Surrogate-model predictions

MoP (10-10) [P-6m2] grown on PdTe (10-11) [P6₃/mmc]; estimated r2SCAN+rVV10; interface separation energy: 1.63 J/m²